monolayer WS2/NiSi2 (110) by ML-r2SCAN+rVV10 with HSE06 band edges (remark: this method failed a lab check) => electron Schottky barrier 1.0 eV
DyMoO4Br (space group C2/m) by ML-GW (G0W0@r2SCAN) (remark: 4f levels left out) => estimated energy gap 4.1 eV
Ga(010) on VSi-ended V3Si(001) (A15 structure) by ML-r2SCAN+rVV10 (remark: this method failed a lab check) => separation work 3.0 J/m²
a-Sc0.8Ta0.2O1.7/monolayer WSe2 by ML-r2SCAN with hybrid band edges (remark: a learned potential made the glass; this method failed a lab check) => conduction band discontinuity ΔE_c (positive if higher in Sc0.8Ta0.2O1.7) 1.6 eV
interface between HfRh3 and ZnS (110) by ML-r2SCAN => interfacial energy σ 0.6 J/m²
junction between β-AlGa0.75In0.25O3 and β-AlGaO3 (substrate: β-Al0.75Ga1.25O3(001)) by an ML model of a dielectric-dependent hybrid + spin-orbit coupling (remark: this method failed a lab check) => conduction band discontinuity ΔE_c (positive if higher in β-AlGaO3) 0.4 eV
ZrCu2Ge2 (space group I4/mmm), (411) surface by ML-r2SCAN => DFT-r2SCAN adsorption energy of atomic nitrogen -0.3 eV
Ni4Fe4IrS8 (space group F-43m) by ML-r2SCAN => K_0 92 GPa
NaNdSe2 (space group R-3m), magnesium dopant on a neodymium site by ML-r2SCAN+rVV10 with HSE06 band edges (remark: further charges may be stable; 4f levels left out) => acceptor ionization energy (0/-1) 0.4 eV
amorphous Al47Mn42Ti11 oxide by ML-r2SCAN+rVV10 (remark: a learned potential made the glass) => ρ 3.8 g/cm³
mullite-type Bi2Al4O9 (010) on top of cubic Ge (100) by ML-r2SCAN+rVV10 with HSE06 band edges => valence band discontinuity ΔE_v (positive if higher in Bi2Al4O9) -3.2 eV
NaCaSb (space group P63/mmc) by ML-r2SCAN and r2SCAN+rVV10 => low-frequency dielectric constant 19